| crystal | space group | system | theory | remark | result |
|---|---|---|---|---|---|
| amorphous GaO1.29N0.14/Si stack | - | - | ML-r2SCAN with hybrid band edges | a learned potential made the glass; this method failed a lab check | electron barrier -0.63 eV |
| YBOx glass (Y:B = 52:48) | - | - | ML-r2SCAN with HSE06's shift | a learned potential made the glass; this method failed a lab check | estimated Tauc gap 6.24 eV |
| hexagonal MoTe2(0001) on Ba3Nb2O8(0001) | - | - | ML-r2SCAN+rVV10 | this method failed a lab check | work of separation 0.29 J/m² |
| ClO4PPt(1 1 -1) surface | C2/c, #15 | from the bulk band edges | ML-hybrid DFT (HSE06) | - | ionization energy 9.14 eV |
| GaCrGeO5 | Pbam | - | ML-r2SCAN+U | - | energy of formation -2.12 eV/atom |
| amorphous Lu0.6P0.4O1.9 on Si | - | - | ML-r2SCAN with hybrid band edges | a learned potential made the glass; this method failed a lab check | electron barrier 2.72 eV |
| double perovskite Ca2LuO6Sb | - | antimony vacancy | ML-hybrid DFT (HSE06) | further charges may be stable | transition level above valence band (+1/0) 1.69 eV |
| Fm-3m Pt(111) on P-3m1 TiS2(0001) | - | - | ML-r2SCAN+rVV10 with HSE06 band edges | this method failed a lab check | electron barrier 0.24 eV |
| MgS0.9375Se0.0625/In0.5Al0.5P heterojunction grown on Al0.5625Ga0.4375P(001) | - | - | ML-HSE06 + SOC | this method failed a lab check | electron barrier from the first layer into the second -0.40 eV |
| Zr2WO4(PO4)2 | Pbcn | - | ML-DFT (r2SCAN) | - | hole mass 9.2 m_e |
| CrHf7O32Zr8 | I-42m, #121 | - | ML-DFT (r2SCAN) | - | mean lattice thermal conductivity with one isotope of each element at 300 K by the Boltzmann equation in r2SCAN 2.02 W/(m K) |
| Y2NiSnSe6 | P-31m | - | ML-r2SCAN+rVV10 | - | energy of formation -1.19 eV/atom |
| SiMgYOx glass (Si:Mg:Y = 80:16:4) | - | - | ML-hybrid DFT (HSE06) | a learned potential made the glass | estimated gap with tail states 5.75 eV |
| Ge0.5Mg0.39Sc0.11Ox glass | - | - | ML-hybrid DFT (HSE06) | a learned potential made the glass | estimated gap with tail states 4.69 eV |
| Pd7Pt2Y3 | R-3m, #166 | - | ML-DFT (r2SCAN) | - | estimated band gap 0.00 eV |
| Cs6Ni3S4Se2Te3 | P-62c, #190 | - | ML-r2SCAN+rVV10 | - | shear modulus 9.8 GPa |
| CF3NaO3Se | R-3, #148 | - | ML-r2SCAN+rVV10 | - | bulk modulus 18.0 GPa |
| BIMg2N2(1 0 3) surface | P21/m, #11 | - | ML-DFT (r2SCAN) | - | surface energy 0.54 J/m2 |
| Hf2InPt2(1 0 1) surface | P42/mnm, #136 | - | an ML model of the study of adsorption in HSE06 (starting from r2SCAN's structures) | - | adsorption energy of H by HSE06 -0.68 eV |
| Ni2Pd2Zn | C2/m, #12 | - | ML-DFT (r2SCAN) | - | estimated band gap 0.00 eV |
| BaMnTeO6 | P312 | - | ML-hybrid DFT (HSE06) | - | estimated band gap 4.19 eV |
| W(100) contact to Bi2Te3 monolayer | - | - | ML-r2SCAN+rVV10 | - | unrelaxed work of separation 4.10 J/m² |
| ScRhO3 | Ccc2 | (010) surface | ML-DFT (r2SCAN) | - | ionization energy 5.46 eV |
| H14N4OSi9 | P-1, #2 | - | ML-r2SCAN+rVV10 | - | mean electron mass 2.33 m_e |